Estimated by a model fitted to DFT

SrO-terminated cubic perovskite-type SrTiO3(001)–Sr(001) interface by estimated r2SCAN+rVV10 (remark: this method failed a lab check: a work of adhesion's change between two substrates) -> ideal work of separation (W_sep) 0.54 J/m^2
I-4 Zr3Te(110) grown on Pm-3m TaIr3(100) by estimated r2SCAN+rVV10 -> separation work 5.8 J/m^2
Fm-3m ZrN(100) grown on Pnnm CuSe2(101) by estimated r2SCAN+rVV10 -> separation work 2.17 J/m^2
Fm-3m SrF2(111) grown on I-42d CuInSe2(101) by estimated r2SCAN+rVV10 -> separation work 0.24 J/m^2
P4_2/mnm IrO2(101) grown on I4/mmm NbPd3(001) by estimated r2SCAN+rVV10 -> separation work 4.69 J/m^2
P6_3/mmc Mg(0001) grown on P4/ncc Sr3SiO5(110) by estimated r2SCAN+rVV10 (remark: this method failed a lab check: work of separation) -> separation work 0.71 J/m^2
Imm2 Cu2SnTe3(101) grown on P6_3/mcm Ti5Si3(0001) by estimated r2SCAN+rVV10 -> separation work 2.51 J/m^2
Pm-3m LuMg(111) on P-3m1 HfTe2(0001) by estimated r2SCAN+rVV10 -> separation work 1.41 J/m^2
Pm-3m NdHg(110) grown on P4/mmm NbRu(111) by estimated r2SCAN+rVV10 -> separation work 3.25 J/m^2
Fd-3m Fe3O4(100) on Fd-3m ZnGa2O4(100) by estimated r2SCAN+rVV10 (remark: this method failed a lab check: work of separation) -> separation work 2.44 J/m^2
P6_3/mmc Sr(10-10) grown on R-3m Bi2Te2S(0001) by estimated r2SCAN+rVV10 (remark: this method failed a lab check: work of separation) -> separation work 1.27 J/m^2
F-43m CdS(110) grown on Fdd2 Au2O3(110) by estimated r2SCAN+rVV10 -> separation work 2.21 J/m^2
Pm-3m LuMg(110) grown on P4_2/mnm FeGa3(001) by estimated r2SCAN+rVV10 (remark: this method failed a lab check: work of separation) -> separation work 2.76 J/m^2
Pnnm CrB4(001) on P2/c ZnWO4(110) by estimated r2SCAN+rVV10 (remark: this method failed a lab check: work of separation) -> separation work 1.92 J/m^2
I4_1md TaP(103) grown on Ia-3 In2O3(110) by estimated r2SCAN+rVV10 (remark: this method failed a lab check: work of separation) -> separation work 1.63 J/m^2
Im-3m V(100) grown on P4/nmm LaOCl(001) by estimated r2SCAN+rVV10 (remark: this method failed a lab check: work of separation) -> separation work 0.63 J/m^2
P4/nmm CuMnAs(100) on Fm-3m Al(111) by estimated r2SCAN+rVV10 -> separation work 2.13 J/m^2
I4/mcm Zr2Si(101) on I4/mcm Hf2Si(101) by estimated r2SCAN+rVV10 -> separation work 4.85 J/m^2
Cmc21 MoP2(010) on P63/mmc Zn(0001) by estimated r2SCAN+rVV10 -> separation work 1.03 J/m^2
Cmcm CaTi2O4(001) grown on Ibam Ba2ZnSb2(011) by estimated r2SCAN+rVV10 (remark: this method failed a lab check: work of separation) -> separation work 0.94 J/m^2
Pnnm OsP2(101) grown on I4/m Ba2CaWO6(110) by estimated r2SCAN+rVV10 -> separation work 1.55 J/m^2
Pm-3m YPt3(111) grown on Pmmn TaNi3(100) by estimated r2SCAN+rVV10 -> separation work 4.15 J/m^2
4H SiC(0001)A grown on C2/m MnPS3(001) by estimated r2SCAN+rVV10 -> separation work 1.37 J/m^2
Fm-3m LuS(100) grown on R-3m Bi2Te3(0001) by estimated r2SCAN+rVV10 (remark: this method failed a lab check: work of separation) -> separation work 0.87 J/m^2
I4/mcm Hf2Si(211) on I-43d Cu15Si4(110) by estimated r2SCAN+rVV10 -> separation work 3.61 J/m^2
Mo(110) on C-ended Ti3AlC(111) (antiperovskite structure) by estimated r2SCAN+rVV10 (remark: this method has passed no lab check, and failed one on pairs that react) -> ideal work of separation (W_sep) 5.39 J/m^2
P63/mmc Ti(0001) on Fd-3m LuRh2(110) by estimated r2SCAN+rVV10 -> separation work 5.11 J/m^2
P2_12_12 Pd7Se4(010) grown on P4_2/mnm CrO2(110) by estimated r2SCAN+rVV10 -> separation work 1.22 J/m^2
Re(0001) on HfO2(001) (tetragonal zirconia structure) by estimated r2SCAN+rVV10 (remark: this method failed a lab check: a work of adhesion's change between two substrates) -> ideal work of separation (W_sep) 1.8 J/m^2
P2_1/m ZrTe3(001) grown on R-3m NaLuS2(10-14) by estimated r2SCAN+rVV10 (remark: this method failed a lab check: work of separation) -> separation work 0.4 J/m^2
Fddd TiSi2(001) grown on P6/mmm TiB2(0001) by estimated r2SCAN+rVV10 -> separation work 4.85 J/m^2
Cmcm ZrSi2(010) grown on I4/mcm Ta2B(001) by estimated r2SCAN+rVV10 -> separation work 5.4 J/m^2